Formula & Symmetry & Theory & ε_2 at 5 eV excluding the intraband (Drude) term \\
\hline
In3Pt2Mg2 & #12 & ML-DFT-r2SCAN & 5.53 \\
AlBa4Sb4 & #137 & ML-r2SCAN+rVV10 & 7.81 \\
HfIrPdNi & #216 & ML-DFT-r2SCAN & 11.5 \\
AlRh2Sn4O & #187 & ML-DFT-r2SCAN & 9.0 \\
In2ZnCuAc2 & #72 & ML-DFT-r2SCAN & 6.46 \\
Sr3Mg7In4Cu3Si2 & P-1 & ML-DFT-r2SCAN & 3.57 \\
InZnIr2Co2Ru2 & #115 & ML-DFT-r2SCAN & 7.35 \\
Sr9Y3Sb2Pd10 & #11 & ML-DFT-r2SCAN & 4.98 \\
WCuPt3 & #12 & ML-DFT-r2SCAN & 8.42 \\
Ga2Pt2F & #139 & ML-DFT-r2SCAN & 6.31 \\
Y2IrCu3Sn4 & Cm & ML-DFT-r2SCAN & 8.7 \\
Pt3PdZn6Sc2 & #18 & ML-DFT-r2SCAN & 8.02 \\
La6P2NTe3 & #12 & ML-r2SCAN+rVV10 & 9.2 \\
Au4W4Ni3Ti & #164 & ML-DFT-r2SCAN & 10.0 \\
Li3Cu & P4/mmm & ML-DFT-r2SCAN & 1.49 \\
Zn5ScCa4 & #123 & ML-DFT-r2SCAN & 4.34 \\